Machine-learning estimates, not calculations

compound; functional; remark; result
Pm-3m YbHg (110) on top of P4/nmm WO3 (001); surrogate r2SCAN+rVV10; this method failed a lab check: work of separation; work per unit area to separate the interface into two free surfaces 2.09 J/m²
La (111) deposited on HfN (110); surrogate r2SCAN+rVV10; this method has passed no lab check, and failed one on pairs that react; reversible work per unit area to separate the interface into two free surfaces 3.14 J/m²
K (110) deposited on TiO2-terminated BaTiO3 (001); surrogate r2SCAN+rVV10; this method failed a lab check: a work of adhesion's change between two substrates; reversible work per unit area to separate the interface into two free surfaces 1.3 J/m²
Fm-3m Ir(110) on Pm-3m NbRh3(110); surrogate r2SCAN+rVV10; -; work per unit area to separate the interface into two free surfaces 7.12 J/m²
P63mc AlN (0001)A on top of R-3 Ba2BiSbO6 (0001); surrogate r2SCAN+rVV10; -; work per unit area to separate the interface into two free surfaces 2.52 J/m²
Fm-3m CoSi2 (111) on top of P3121 IrGe4 (10-11); surrogate r2SCAN+rVV10; -; work per unit area to separate the interface into two free surfaces 2.24 J/m²
P4/mbm Nb3Si2 (111) on top of I4/mcm CuAl2 (211); surrogate r2SCAN+rVV10; -; work per unit area to separate the interface into two free surfaces 3.34 J/m²
Pm-3m RuAl (111) on top of Pm-3n W (111); surrogate r2SCAN+rVV10; -; work per unit area to separate the interface into two free surfaces 7.18 J/m²
P-3m1 PtTe2 (0001) on top of Fm-3m Rh2P (111); surrogate r2SCAN+rVV10; -; work per unit area to separate the interface into two free surfaces 1.7 J/m²
Fd-3m LaPt2 (110) on top of Fd-3m NdMg2 (110); surrogate r2SCAN+rVV10; -; work per unit area to separate the interface into two free surfaces 2.67 J/m²
Cmc21 Ag2GeS3 (110) on top of Fm-3m SrF2 (111); surrogate r2SCAN+rVV10; -; work per unit area to separate the interface into two free surfaces 0.37 J/m²
P42/mnm Ti2N (110) on top of Pnma Ca3SiO (100); surrogate r2SCAN+rVV10; this method failed a lab check: work of separation; work per unit area to separate the interface into two free surfaces 1.96 J/m²
P212121 GeF2 (011) on top of Fm-3m NaF (100); surrogate r2SCAN+rVV10; -; work per unit area to separate the interface into two free surfaces 0.39 J/m²
Pm-3m ScPt (110) on top of Pna21 ZnGeN2 (010); surrogate r2SCAN+rVV10; this method failed a lab check: work of separation; work per unit area to separate the interface into two free surfaces 2.7 J/m²
Pnma LaYO3 (110) on top of R-3c InF3 (01-12); surrogate r2SCAN+rVV10; -; work per unit area to separate the interface into two free surfaces 1.81 J/m²
Pnnm Zr2Se (010) on top of R-3m PtCoO2 (0001); surrogate r2SCAN+rVV10; -; work per unit area to separate the interface into two free surfaces 5.87 J/m²
Fm-3m DyH2 (110) on top of Fm-3m Rh (110); surrogate r2SCAN+rVV10; -; work per unit area to separate the interface into two free surfaces 3.58 J/m²
Pnma MoGe2 (001) on top of P42/mnm MgSb2O6 (001); surrogate r2SCAN+rVV10; this method failed a lab check: work of separation; work per unit area to separate the interface into two free surfaces 3.17 J/m²
Pm-3m TbMg(100) on Pm-3n Nb3Pt(110); surrogate r2SCAN+rVV10; -; work per unit area to separate the interface into two free surfaces 3.59 J/m²
Cmc21 WP2 (111) on top of F-43m BeS (110); surrogate r2SCAN+rVV10; this method failed a lab check: work of separation; work per unit area to separate the interface into two free surfaces 0.69 J/m²
Cmcm LaRh (001) on top of Fm-3m HoS (100); surrogate r2SCAN+rVV10; -; work per unit area to separate the interface into two free surfaces 1.49 J/m²
Fm-3m PbS(100) on Fm-3m HfO2(111); surrogate r2SCAN+rVV10; -; work per unit area to separate the interface into two free surfaces 0.54 J/m²
I41/amd WB (112) on top of F-43m GaN (100); surrogate r2SCAN+rVV10; this method failed a lab check: work of separation; work per unit area to separate the interface into two free surfaces 4.69 J/m²
P213 CoSi (100) on top of R-3 Y6WO12 (01-12); surrogate r2SCAN+rVV10; this method failed a lab check: work of separation; work per unit area to separate the interface into two free surfaces 1.17 J/m²